Estimates for ideal, clean interfaces

- tetragonal Ti$_3$Ge(110) on a body-centered tetragonal In(101) substrate: ML-predicted r2SCAN+rVV10 work per unit area to separate the interface into two free surfaces 2.08 J/m^2
- fcc Cu(111) on a B20 PdGa(100) substrate: ML-predicted r2SCAN+rVV10 work per unit area to separate the interface into two free surfaces 2.68 J/m^2
- cubic SrTl(110) on a trigonal Ni$_2$In$_3$(10$\bar{1}$0) substrate: ML-predicted r2SCAN+rVV10 work per unit area to separate the interface into two free surfaces 1.74 J/m^2
- Pnma ZrPtGe(001) on P63mc ZnS(0001)A: ML-predicted r2SCAN+rVV10 (remark: this method failed a lab check: work of separation) work per unit area to separate the interface into two free surfaces 1.94 J/m^2
- tetragonal Ba$_2$Nb$_5$O$_9$(001) on an orthorhombic FeB(210) substrate: ML-predicted r2SCAN+rVV10 work per unit area to separate the interface into two free surfaces 1.65 J/m^2
- cubic LaMg(100) on a rock-salt LiF(100) substrate: ML-predicted r2SCAN+rVV10 (remark: this method failed a lab check: work of separation) work per unit area to separate the interface into two free surfaces 0.37 J/m^2
- orthorhombic SrCaGe(100) on a tetragonal ScVO$_4$(110) substrate: ML-predicted r2SCAN+rVV10 work per unit area to separate the interface into two free surfaces 0.91 J/m^2
- C2/m CoGe(001) on Fm-3m LuS(100): ML-predicted r2SCAN+rVV10 work per unit area to separate the interface into two free surfaces 2.83 J/m^2
- orthorhombic Bi$_2$TeO$_6$(010) on a scheelite-type ZrGeO$_4$(001) substrate: ML-predicted r2SCAN+rVV10 work per unit area to separate the interface into two free surfaces 1.37 J/m^2
- Sr(001) on a PtCoO$_2$(01$\bar{1}$2) substrate: ML-predicted r2SCAN+rVV10 (remark: this method has passed no lab check, and failed one on pairs that react) reversible work per unit area to separate the interface into two free surfaces 2.22 J/m^2
- tetragonal CdZnTe$_2$(001) [zincblende (100)] on a rock-salt NaI(100) substrate: ML-predicted r2SCAN+rVV10 work per unit area to separate the interface into two free surfaces 0.35 J/m^2
- hexagonal Ti(10$\bar{1}$1) on an orthorhombic TcP$_3$(100) substrate: ML-predicted r2SCAN+rVV10 (remark: this method failed a lab check: work of separation) work per unit area to separate the interface into two free surfaces 4.78 J/m^2